{"compound": "a-W60Fe13Cu9B18 (at.%)", "method": "ML-r2SCAN", "remark": "a learned potential made the glass", "formation energy per atom (E_form) [eV/atom]": 0.25}